IrGe deposited on β-Ga2O3(100)
functional: ML-r2SCAN with HSE06 band edges
remark: this method failed a lab check
electron barrier: 0.59 eV

vanadium monoboride deposited on β-Ga2O3(-201)
functional: ML-r2SCAN with HSE06 band edges
remark: this method failed a lab check
electron barrier: -0.22 eV

CoGa3 deposited on indium arsenide (001)
functional: ML-r2SCAN with HSE06 band edges
remark: this method failed a lab check
electron barrier: -0.40 eV

niobium carbide deposited on CdZnTe2(110)
functional: ML-r2SCAN with HSE06 band edges
remark: this method failed a lab check
electron barrier: 0.50 eV